Predictions of a model fitted to DFT:

* Heusler Pd2SnY: ML-GGA-PBEsol K0 123 GPa
* interface of GaSb with In0.4375Ga0.5625As0.5P0.5 on a (110) AlSb substrate: ML-HSE06 with spin–orbit coupling (remark: this method failed a lab check) valence band lineup (GaSb measured from In0.4375Ga0.5625As0.5P0.5) 0.47 eV
* CaO(100)/Ba3Nb2O8(01-12) interface: ML-r2SCAN+rVV10 with HSE06 band edges valence band lineup (CaO measured from Ba3Nb2O8) 1.77 eV
* Br2Cl3Tl5 [C2/m, No. 12]: ML-HSE estimated Eg 2.81 eV
* Nb in Ni at 750 K: ML-r²SCAN Gibbs energy of GB segregation -0.61 eV
* BeC6Cs2FeN6 [Fm-3m, No. 225]: ML-HSE estimated Eg 6.16 eV
* Ca3(BO3)2 [R-3c], Li on Ca's site: ML-DD-RSH-CAM (remark: further charges may be stable) transition level ε(-/0) measured from the VBM 2.29 eV
* Zr3Co on 4H-SiC(0001): ML-r²SCAN interface energy 0.69 J/m2
* Ni2O6Rb2W [C2/m, No. 12]: ML-r2SCAN+U formation energy -1.81 eV per atom
* Hf3O12Y4 [P-1, No. 2], Zr_Y center, under the most favorable growth conditions for the defect: ML-r2SCAN with HSE06 band edges (remark: further charges may be stable) defect formation enthalpy with the Fermi energy at midgap -1.21 eV
* 1L PtS2 contacted by AuAl2(111): ML-r2SCAN+rVV10 with HSE06 band edges (remark: this method failed a lab check) electron injection barrier 1.02 eV
* a-Ta0.7Er0.3O2.2/InGaAs2 interface: ML-r2SCAN with hybrid band edges (remark: a learned potential made the glass; this method failed a lab check; 4f levels left out) conduction-edge offset (barrier for electrons) 2.33 eV
* Ni3OsO6 [R3]: ML-r2SCAN+U estimated Eg 0.11 eV
* HgI2O2Zn2 [C2/m, No. 12]: ML-HSEsol (remark: without LO-TO splitting) highest phonon wavenumber at q = 0 (without LO–TO splitting) 646 1/cm
* Sr0.5Pb0.5Zr0.75Ti0.25O3/PbSn0.5Ti0.5O3 on Sr0.5Pb0.5Hf0.5Sn0.5O3(001): an ML model of a dielectric-dependent hybrid with spin–orbit coupling (remark: this method failed a lab check) conduction band lineup (PbSn0.5Ti0.5O3 measured from Sr0.5Pb0.5Zr0.75Ti0.25O3) -0.39 eV
* BaCaGaGe [Amm2, No. 38]: ML-r²SCAN modulus of elasticity in shear 25.1 GPa